Estimated by a model fitted to DFT

estimated hybrid DFT (HSE06) run on β-Si3N4, manganese interstitial defect neighboring a substitutional arsenic impurity at the silicon site finished: Eb (energy cost of separating the pair) for neutral defects = 2.33 eV
estimated hybrid DFT (HSE06) run on monoclinic ZrO2 in P21/c, Be on Zr's site next to interstitial Fe finished: Eb (energy cost of separating the pair) for Be_Zr^× + Fe_i^••• ⇌ (Be_Zr-Fe_i)^••• = 1.63 eV
surrogate hybrid DFT (HSE06) run on 3C-SiC in F-43m, Ge on Si's site next to S on C's site finished: Eb (energy cost of separating the pair) for neutral defects = -0.09 eV
ML-hybrid DFT (HSE06) run on 2H-MoS2, substitutional tantalum impurity at the molybdenum site neighboring a substitutional tantalum impurity at the molybdenum site (remark: shallow levels aren't counted) finished: ε(-1/-2) − Ev = 0.36 eV
ML-estimated DFT (r2SCAN) run on TiO2 in I41/amd, interstitial tellurium (Te_i) diffusion, anatase, charge state +6 finished: migration barrier = 2.35 eV
estimated DFT (r2SCAN) run on CdTe in F-43m, interstitial titanium (Ti_i) diffusion, zinc-blende, charge state +4 finished: migration barrier = 1.36 eV
ML-hybrid DFT (HSE06) run on monoclinic HfO2 in P21/c, cobalt interstitial defect neighboring a substitutional lutetium impurity at the hafnium site finished: Eb (energy cost of separating the pair) for Lu_Hf′ + Co_i^× ⇌ (Lu_Hf-Co_i)′ = 0.21 eV
ML-estimated hybrid DFT (HSE06) run on wurtzite GaN, substitutional lithium impurity at the gallium site neighboring a substitutional potassium impurity at the gallium site finished: Eb (energy cost of separating the pair) for EF at midgap = 0.38 eV